Surrogate-model predictions

monoclinic hafnium oxide, As–Ba defect pair (As_{Hf}–Ba_{Hf})
functional: estimated HSE06
binding energy (positive if they attract) (As_Hf(+1) + Ba_Hf(+1) → As_Hf–Ba_Hf(+2)): 0.96 eV

3C-SiC [F-43m], P on Si's site next to a vacancy of C
functional: ML-estimated HSE06
binding energy (positive if they attract) (P_Si(+1) + v_C(+1) → P_Si–v_C(+2)): 0.28 eV